Estimates from a network trained on simulations:

AlP(110)/BaMg2As2(0001) by ML-r²SCAN+rVV10 (remark: this method failed a lab check) => interface separation energy 0.9 J m⁻²
SrAl4O7(001)/Sb2Te(0001) by ML-r²SCAN+rVV10 (remark: this method failed a lab check) => interface separation energy 0.4 J m⁻²
cubic SrZrO3(110)/DyNiSb(110) by ML-r²SCAN+rVV10 (remark: this method failed a lab check) => interface separation energy 1.8 J m⁻²
P-4m2 InGaAs2(100) [zincblende (110)] on Pnma BaCeO3(010) by ML-r²SCAN+rVV10 (remark: this method failed a lab check) => interface separation energy 0.9 J m⁻²
Ni3B(001)/Cs2PbCl6(100) by ML-r²SCAN+rVV10 (remark: this method failed a lab check) => interface separation energy 0.8 J m⁻²
Ta2N(10-10)/InSb(110) by ML-r²SCAN+rVV10 (remark: this method failed a lab check) => interface separation energy 2.0 J m⁻²
NiAl(110)/LaVO4(010) by ML-r²SCAN+rVV10 (remark: this method failed a lab check) => interface separation energy 0.8 J m⁻²
BaO(100)/BaZrO3(100), lattice match 2 by ML-r²SCAN+rVV10 (remark: this method failed a lab check) => interface separation energy 2.7 J m⁻²
InGaSb2(001) [zincblende (100)]/Ag2O3(110) by ML-r²SCAN+rVV10 (remark: this method failed a lab check) => interface separation energy 4.3 J m⁻²
NdSb(100)/LiZnN(100) by ML-r²SCAN+rVV10 (remark: this method failed a lab check) => interface separation energy 1.3 J m⁻²
SrGeO3(11-1)/KNbO3(010), lattice match 2 by ML-r²SCAN+rVV10 (remark: this method failed a lab check) => interface separation energy 1.1 J m⁻²
P63/mmc Co(0001) on P42/mnm SnO2(100), fit 2 by ML-r²SCAN+rVV10 (remark: this method failed a lab check) => interface separation energy 2.0 J m⁻²
Ba2TiO4(001)/ScAlN2(010) [wurtzite (10-10)], lattice match 2 by ML-r²SCAN+rVV10 (remark: this method failed a lab check) => interface separation energy 1.4 J m⁻²
R-3m BaTiF6(01-12) on Fm-3m Be2C(111) by ML-r²SCAN+rVV10 (remark: this method failed a lab check) => interface separation energy 0.5 J m⁻²
Pt(110)/NbAu2(10-10) by ML-r²SCAN+rVV10 (remark: this method failed a lab check) => interface separation energy 5.5 J m⁻²
Si3Ge(110) [diamond structure (100)]/BaS3(001) by ML-r²SCAN+rVV10 (remark: this method failed a lab check) => interface separation energy 1.6 J m⁻²
ZrPtGe(100)/Hf3Si2(100), lattice match 4 by ML-r²SCAN+rVV10 (remark: this method failed a lab check) => interface separation energy 4.3 J m⁻²
ZrTe5(010)/ZnF2(100), lattice match 4 by ML-r²SCAN+rVV10 (remark: this method failed a lab check) => interface separation energy 0.2 J m⁻²
Sb2Se3(100)/AlSb(100) by ML-r²SCAN+rVV10 (remark: this method failed a lab check) => interface separation energy 0.5 J m⁻²
Fm-3m PrH2(111) on I-42d CuAlSe2(110) by ML-r²SCAN+rVV10 (remark: this method failed a lab check) => interface separation energy 1.2 J m⁻²
Sr3GeO(010)/Ga2Te5(100) by ML-r²SCAN+rVV10 (remark: this method failed a lab check) => interface separation energy 1.1 J m⁻²
TlInS2(0001)/Si(100) by ML-r²SCAN+rVV10 (remark: this method failed a lab check) => interface separation energy 0.7 J m⁻²
hexagonal C(0001)/monoclinic Ga2O3(100), lattice match 2 by ML-r²SCAN+rVV10 (remark: this method failed a lab check) => interface separation energy 0.4 J m⁻²
ZrIr3(111)/In(101) by ML-r²SCAN+rVV10 (remark: this method failed a lab check) => interface separation energy 3.0 J m⁻²
NaF(100)/Sr3V2O8(0001) by ML-r²SCAN+rVV10 (remark: this method failed a lab check) => interface separation energy 0.5 J m⁻²
P4/nmm BiOF(001) on Pbcn AlTaO4(010) by ML-r²SCAN+rVV10 (remark: this method failed a lab check) => interface separation energy 1.0 J m⁻²
MoSe2(0001)/KAgO(110) by ML-r²SCAN+rVV10 (remark: this method failed a lab check) => interface separation energy 0.3 J m⁻²
Nb3Au(111)/NaHF2(01-12) by ML-r²SCAN+rVV10 (remark: this method failed a lab check) => interface separation energy 0.8 J m⁻²
Na2S5(011)/tetragonal ZrO2(001) by ML-r²SCAN+rVV10 (remark: this method failed a lab check) => interface separation energy 0.4 J m⁻²
LaTe(100)/Zn2SnO4(010) [spinel (110)] by ML-r²SCAN+rVV10 (remark: this method failed a lab check) => interface separation energy 2.7 J m⁻²
P42/mnm RuO2(100) on P4/nmm SnO(001) by ML-r²SCAN+rVV10 (remark: this method failed a lab check) => interface separation energy 1.2 J m⁻²
rhombohedral LaAlO3(01-12)/Sc2C(01-11) by ML-r²SCAN+rVV10 (remark: this method failed a lab check) => interface separation energy 2.0 J m⁻²